At the ML-r2SCAN meta-GGA level, an amorphous SiO2–HfO2 dielectric stack incorporating a layer of P–Zr–O with cation fractions of 50% P and 50% Zr (remark: a learned potential made the glass; this method failed a lab check; the HfO2 is largely crystalline) shows a threshold shift of -0.293 V. According to ML-r2SCAN meta-GGA, an amorphous SiO2/HfO2 gate stack with NbO_x dipole layer (remark: a learned potential made the glass; this method failed a lab check; the HfO2 is largely crystalline) has a threshold shift of -0.238 V.